Rough figures, taken from calculations and perturbed at random

crystal; space group; case; theory; remark; result
monoclinic HfO2; -; one S atom in place of a host O atom paired with Y on the Hf sublattice at nearest-neighbour distance; approximate HSE06; a level of S_O–Y_Hf may be missing; binding energy associated with S_O(+2) + Y_Hf(-1) → S_O–Y_Hf(+1) 0.64 eV
SiC; F-43m; +1 state of interstitial Cr, 3C, unpaired electrons: 5; approximate HSE06; -; hopping barrier for long-range diffusion (in all three dimensions) 2.39 eV
GaN; P63mc; Zr migration by the vacancy mechanism, wurtzite, on Ga's site, paired with a vacancy of Ga, charge -2; approximate r2SCAN; -; rate-limiting migration barrier (in all three dimensions) 3.04 eV
θ-Al2O3; C2/m; N at an O site; approximate HSE06; -; E(0/-1) − E_VBM 2.33 eV
baddeleyite (ZrO2); -; Ga replacing a Zr atom paired with substitutional Ti on the Zr sublattice; approximate HSE06; -; binding energy, neutral complex from neutral partners -0.04 eV